These calculated values have been blurred a little, so none is exact.

The predicted association energy (positive if bound) for Au_{Si}^{-} + Cr_{i}^{0} → (Au_{Si}–Cr_{i})^{-} for Au on Si's site next to interstitial Cr in diamond cubic Si (Fd-3m), using approximate DFT (r2SCAN), is 1.30 eV.
Q: What is the approximate hybrid DFT (HSE06) association energy (positive if bound) for Fermi level at the conduction band minimum for a pair made of a substitutional P impurity at the Si site and the O interstitial in 4H-silicon carbide (#186)? A: 0.85 eV.
With the approximate hybrid DFT (HSE06) functional, the association energy (positive if bound) for Fermi level at the conduction band minimum for a divacancy (V2) in cubic diamond (carbon) works out to about 1.80 eV.
Approximate hybrid DFT (HSE06) | Mg on Si's site next to interstitial Li in α-quartz SiO2 (P3221) | association energy (positive if bound) for Mg_{Si}^{-} + Li_{i}^{+} → (Mg_{Si}–Li_{i})^{0} | about 1.2 eV
The approximate PBE0 association energy (positive if bound) for Ca_{Zr}^{2-} + Ti_{Zr}^{0} → (Ca_{Zr}–Ti_{Zr})^{2-} for a pair made of a substitutional Ca impurity at the Zr site and a substitutional Ti impurity at the Zr site in monoclinic zirconia (#14) is 0.44 eV.
Our approximate PBE0 estimate of the association energy (positive if bound) for C_{O}^{4+} + V_{O}^{2+} → (C_{O}–V_{O})^{6+} for C on O's site next to a vacancy of O in monoclinic ZrO2 (P21/c) (remark: C_O–v_O(+6) may not be converged; the host may rearrange around C_O(+4)) is about -0.2 eV.
Approximate DFT (r2SCAN) puts the association energy (positive if bound) for C_{O}^{0} + Ca_{Al}^{-} → (C_{O}–Ca_{Al})^{-} for a pair made of a substitutional C impurity at the O site and a substitutional Ca impurity at the Al site in alpha-alumina (#167) at about -0.14 eV.
Modelling a pair made of a vacancy on the Zn sublattice and the H interstitial in zincite (zinc oxide) with approximate PBE0, one finds that the association energy (positive if bound) for V_{Zn}^{0} + H_{i}^{+} → (V_{Zn}–H_{i})^{+} is about 1.39 eV.
The approximate hybrid DFT (HSE06) result for the association energy (positive if bound) for Fermi level in the middle of the gap of Al on Ga's site next to Cd on Ga's site in wurtzite GaN (P63mc) is about 0.0 eV.
The approximate hybrid DFT (HSE06) value of the association energy (positive if bound) for Fermi level in the middle of the gap for a pair made of a substitutional F impurity at the O site and a substitutional La impurity at the Sr site in tetragonal strontium titanate (#140) (remark: sensitive to the host's soft mode; the perfect host can distort, which the reference lacks) is about -0.17 eV.
In this work, the association energy (positive if bound) for Ga_{Hf}^{-} + Ta_{Hf}^{3-} → (Ga_{Hf}–Ta_{Hf})^{4-} for a pair made of a substitutional Ga impurity at the Hf site and a substitutional Ta impurity at the Hf site in monoclinic ordered Hf0.5Zr0.5O2 (#7, ordered alloy structure) (remark: some electrons of Ga_Hf–Ta_Hf(-4) may be the host's own; the host may rearrange around Ga_Hf–Ta_Hf(-4); some electrons of Ta_Hf(-3) may be the host's own) at the approximate hybrid DFT (HSE06) level is -0.03 eV.
Method: approximate hybrid DFT (HSE06); property: association energy (positive if bound) for Fermi level at the host's own trapped hole's level; structure: a pair made of a substitutional N impurity at the O site and a vacancy on the Ga sublattice in monoclinic gallium oxide (remark: N_O–v_Ga can rearrange into a lower defect; v_Ga(+2) can rearrange into a lower defect; the host may rearrange around v_Ga(+2); v_Ga can rearrange into a lower defect); value: 5.9 eV.
For a pair made of a substitutional C impurity at the S site and the H interstitial in tungstenite (tungsten disulfide) (#194), approximate hybrid DFT (HSE06) gives the association energy (positive if bound) for C_{S}^{-} + H_{i}^{0} → (C_{S}–H_{i})^{-} as about 4.02 eV.
The short answer is that the approximate DFT (r2SCAN) association energy (positive if bound) for Si_{Sb}^{-} + H_{i}^{+} → (Si_{Sb}–H_{i})^{0} for a pair made of a substitutional Si impurity at the Sb site and the H interstitial in zinc-blende gallium antimonide (#216) is 0.69 eV.
The association energy (positive if bound) for Sc_{Hf}^{-} + V_{O}^{2-} → (Sc_{Hf}–V_{O})^{3-} that approximate DFT (r2SCAN) assigns to a pair made of a substitutional Sc impurity at the Hf site and a vacancy on the O sublattice in monoclinic ordered Hf0.5Zr0.5O2 (#7, ordered alloy structure) is about -0.5 eV.
The predicted association energy (positive if bound) for C_{Si}^{0} + Sn_{Si}^{0} → (C_{Si}–Sn_{Si})^{0} for a pair made of a substitutional C impurity at the Si site and a substitutional Sn impurity at the Si site in quartz (silica) (#154), using approximate PBE0, is 0.7 eV.
Modelling a pair made of a substitutional Al impurity at the Hf site and the Cu interstitial in monoclinic hafnium oxide (#14) with approximate hybrid DFT (HSE06), one finds that the association energy (positive if bound) for Fermi level in the middle of the gap is about 1.07 eV.
